Machine-learning estimates, not calculations

## MnAs(10-10)/CaZnF4(001)
ML-r2SCAN+rVV10 results
remark: this method failed a lab check: work of separation
interfacial work of separation: 0.62 J/m²

## TiAl(110)/CuInSe2(101)
ML-r2SCAN+rVV10 results
remark: this method failed a lab check: work of separation
interfacial work of separation: 1.87 J/m²

## Fm-3m Co2FeGa(100) on Fd-3m MgAl2O4(100)
ML-r2SCAN+rVV10 results
remark: this method failed a lab check: work of separation
interfacial work of separation: 2.43 J/m²

## InF3(11-20)/AlSb(110)
ML-r2SCAN+rVV10 results
interfacial work of separation: 1.22 J/m²

## Ir(001) on BaWO4(101) (scheelite structure)
ML-r2SCAN+rVV10 results
remark: this method failed a lab check: a work of adhesion's change between two substrates
interfacial work of separation: 0.81 J/m²

## LaRh(111)/YGe(111)
ML-r2SCAN+rVV10 results
interfacial work of separation: 1.9 J/m²

## C2/m Gd3BiO3(100) on F-43m GaP(100)
ML-r2SCAN+rVV10 results
interfacial work of separation: 1.11 J/m²

## ZrRu(100)/Li(110)
ML-r2SCAN+rVV10 results
interfacial work of separation: 2.63 J/m²